Formula & Space group & System & Theory & Dissolution energy from the elemental solute [eV] \\
\hline
aluminum & #225 & Rh in dilute solid solution & ML-r2SCAN & -2.19 \\